Estimated by a model fitted to DFT

{"compound": "cubic Mo(100)/tetragonal MgF2(110) interface", "method": "ML-r2SCAN+rVV10", "remark": "this method failed a lab check: work of separation", "separation work [J m⁻²]": 0.9}
{"compound": "Cu(111) on top of PdCoO2(01−12)", "method": "ML-r2SCAN+rVV10", "remark": "this method has passed no lab check, and failed one on pairs that react", "ideal work of separation (W_sep) [J m⁻²]": 2.13}
{"compound": "hexagonal TiSe(10-10)/tetragonal AlGaAs2(100) [zincblende (110)] interface", "method": "ML-r2SCAN+rVV10", "remark": "this method failed a lab check: work of separation", "separation work [J m⁻²]": 0.54}
{"compound": "tetragonal AgLaOS(001)/hexagonal MnTe(10-10) interface", "method": "ML-r2SCAN+rVV10", "separation work [J m⁻²]": 0.72}
{"compound": "cubic MgAu(111)/cubic Na(100) interface", "method": "ML-r2SCAN+rVV10", "separation work [J m⁻²]": 1.36}
{"compound": "hexagonal Be(0001)/orthorhombic NbB(001) interface", "method": "ML-r2SCAN+rVV10", "separation work [J m⁻²]": 3.61}
{"compound": "R-3m PtTe(0001) on I4/mmm HfH2(112)", "method": "ML-r2SCAN+rVV10", "separation work [J m⁻²]": 1.46}
{"compound": "cubic TlBr(110)/monoclinic LaTaO4(100) interface", "method": "ML-r2SCAN+rVV10", "separation work [J m⁻²]": 0.9}
{"compound": "tetragonal TiAl(110)/tetragonal CuPN2(110) interface", "method": "ML-r2SCAN+rVV10", "remark": "this method failed a lab check: work of separation", "separation work [J m⁻²]": 3}
{"compound": "R-3m GeSb2Te4(0001) on Pbca ZnAs(001)", "method": "ML-r2SCAN+rVV10", "separation work [J m⁻²]": 0.33}
{"compound": "trigonal SiTe2(01-11)/hexagonal CuS(0001) interface", "method": "ML-r2SCAN+rVV10", "separation work [J m⁻²]": 0.87}
{"compound": "hexagonal BaAg5(10-10)/cubic TmN(100) interface", "method": "ML-r2SCAN+rVV10", "remark": "this method failed a lab check: work of separation", "separation work [J m⁻²]": 1.01}
{"compound": "tetragonal Y2BiO2(103)/tetragonal Hf2Ge(101) interface", "method": "ML-r2SCAN+rVV10", "separation work [J m⁻²]": 1.73}
{"compound": "Ni(001) on Al-ended Ti3AlC2(0001) (312 MAX structure)", "method": "ML-r2SCAN+rVV10", "remark": "this method has passed no lab check, and failed one on pairs that react", "ideal work of separation (W_sep) [J m⁻²]": 4.55}
{"compound": "P-3m1 SrMg2Bi2(0001) on P4/nmm ThOTe(001)", "method": "ML-r2SCAN+rVV10", "separation work [J m⁻²]": 0.42}
{"compound": "hexagonal Ta3AlC2(0001)/orthorhombic PtGe(101) interface", "method": "ML-r2SCAN+rVV10", "separation work [J m⁻²]": 4.14}
{"compound": "orthorhombic AlInN2(110) [wurtzite (10-10)]/rhombohedral AgScO2(0001) interface", "method": "ML-r2SCAN+rVV10", "separation work [J m⁻²]": 2.03}
{"compound": "Im-3m Nb(111) on P63/mmc Sm(0001)", "method": "ML-r2SCAN+rVV10", "separation work [J m⁻²]": 2.98}
{"compound": "cubic La(111)/TiO2(110) (P42/mnm) interface", "method": "ML-r2SCAN+rVV10", "remark": "this method failed a lab check: work of separation", "separation work [J m⁻²]": 2.67}
{"compound": "Ca(001) on top of TaN-terminated tungsten carbide-structured TaN(10−11)", "method": "ML-r2SCAN+rVV10", "remark": "this method has passed no lab check, and failed one on pairs that react", "ideal work of separation (W_sep) [J m⁻²]": 2.64}
{"compound": "cubic LaMg3(100)/hexagonal Hf5Si3(10-10) interface", "method": "ML-r2SCAN+rVV10", "separation work [J m⁻²]": 2.46}
{"compound": "cubic NdHg(111)/hexagonal LiPd(0001) interface", "method": "ML-r2SCAN+rVV10", "separation work [J m⁻²]": 2.56}
{"compound": "tetragonal AlGaAs2(001) [zincblende (100)]/orthorhombic SrZrO3(010) interface", "method": "ML-r2SCAN+rVV10", "separation work [J m⁻²]": 1.4}
{"compound": "hexagonal Ti2GaN(0001)/orthorhombic GeSe(100) interface", "method": "ML-r2SCAN+rVV10", "remark": "this method failed a lab check: work of separation", "separation work [J m⁻²]": 2.84}